Surrogate-model predictions

estimated r²SCAN+rVV10 gives Sr2NBr(10-14) covered by Ca(110) (remark: this method failed a lab check: work of separation) a work of interfacial separation of 0.83 J m⁻².
estimated r²SCAN+rVV10 predicts that Pt3Sn(111) on KMgF3(110) (cubic perovskite structure) (remark: this method failed a lab check: a work of adhesion's change between two substrates) has a work of separation (WoS) of 0.46 J m⁻².
estimated r²SCAN+rVV10 gives the Al(001)–TeO2(101) interface (remark: this method failed a lab check: a work of adhesion's change between two substrates) a work of separation (WoS) of 1.84 J m⁻².
estimated r²SCAN+rVV10 gives TiNiSn(110) covered by TiAl(110) (remark: this method failed a lab check: work of separation) a work of interfacial separation of 3.07 J m⁻².
estimated r²SCAN+rVV10 predicts that TiSi2(010) (Fddd) covered by ThNi2(10-10) has a work of interfacial separation of 4.73 J m⁻².
estimated r²SCAN+rVV10 predicts that the Ti(0001)–Mo-ended MoB2(0001) interface (remark: this method has passed no lab check, and failed one on pairs that react) has a work of separation (WoS) of 4.75 J m⁻².
estimated r²SCAN+rVV10 gives PbF2(111) covered by Mo3Ga(100) (remark: this method failed a lab check: work of separation) a work of interfacial separation of 1.07 J m⁻².
estimated r²SCAN+rVV10 predicts that LaH2(111) covered by Tb(0001) has a work of interfacial separation of 1.79 J m⁻².
estimated r²SCAN+rVV10 predicts that P-6m2 NbN(10-12) on I-42d CuGaSe2(101) (remark: this method failed a lab check: work of separation) has a work of interfacial separation of 2.58 J m⁻².
estimated r²SCAN+rVV10 predicts that BaS(100) covered by Mo2B(101) (remark: this method failed a lab check: work of separation) has a work of interfacial separation of 1.32 J m⁻².
estimated r²SCAN+rVV10 predicts that ScAl3C3(0001) covered by Al(100) (remark: this method failed a lab check: work of separation) has a work of interfacial separation of 1.39 J m⁻².
estimated r²SCAN+rVV10 predicts that TiN(100) covered by Gd2BiO2(103) has a work of interfacial separation of 1.26 J m⁻².
estimated r²SCAN+rVV10 gives HfTe2(0001) covered by TiSi2(021) (Cmcm) a work of interfacial separation of 0.41 J m⁻².
estimated r²SCAN+rVV10 gives Bi2Ru2O7(110) covered by NbSb2(001) a work of interfacial separation of 3.17 J m⁻².
estimated r²SCAN+rVV10 predicts that P4/nmm BaZrN2(001) on Fd-3m C(110) has a work of interfacial separation of 1.03 J m⁻².
estimated r²SCAN+rVV10 gives Rb2ZnCl4(010) covered by CdZnTe2(112) [zincblende (110)] a work of interfacial separation of 0.31 J m⁻².